# Predictions of a model fitted to DFT (not first-principles results)

We ran ML-hybrid DFT (HSE06) on a neutral vacancy on the O sublattice in SrSnGeO<sub>5</sub> (No. 15) (under oxygen-rich conditions) and found that its formation energy is 3.8 eV.

When a neutral vacancy on the Ni sublattice in Ca<sub>2</sub>Al<sub>2</sub>InNi<sub>6</sub> (No. 53) (under nickel-rich conditions) is calculated with ML-DFT (r2SCAN), the formation energy is 0.8 eV.